Estimated by a model fitted to DFT

Calculations on a nearest-neighbor pair of interstitial potassium and calcium substituting for gallium in β-Ga2O3 (C2/m) with surrogate HSE06 (remark: shallow levels aren't counted) yield a transition level above valence band (+1/0) of 0.5 eV.